Surrogate-model predictions

[ML-predicted r²SCAN+rVV10] Mo3B2 (100) (P4/mbm)/TbPO4 (110) (I4_1/amd) interface (remark: this method failed a lab check: work of separation): work per unit area to separate the interface into two free surfaces = 1.46 J/m^2